Estimated by a model fitted to DFT

| compound | space group | case | functional | remark | trap level Et − Ev (+/0) [eV] |
|---|---|---|---|---|---|
| diamond cubic Si | Fd-3m | Pd on Si's site next to interstitial vanadium (V, which isn't a vacancy) | ML-HSE06 hybrid DFT | shallow levels aren't counted | 0.64 |